1. NaTaO$_{3}$ (sodium tantalate) (P4mm): ML-r2SCAN meta-GGA high-frequency dielectric constant ε$_{∞}$ (r2SCAN) 4.3
2. LaScO2S (P4mm): ML-HSE06 hybrid DFT high-frequency dielectric constant 4.4
3. Sr$_{10}$Y$_{2}$As$_{2}$Se$_{7}$S$_{3}$ (Pnnm): ML-HSE06 hybrid DFT high-frequency dielectric constant 5.4
4. NaYO2 (C2/c): ML-r2SCAN meta-GGA high-frequency dielectric constant ε$_{∞}$ (r2SCAN) 3.4